Q: What does ML-r2SCAN give for Tc in Ti at 550 K?
A: The ΔG$_{seg}$ (bulk → GB) is -0.44 eV.

Q: What does ML-r2SCAN give for Sr dissolved in Ru at 850 K?
A: The ΔG$_{seg}$ (bulk → GB) is -1.64 eV.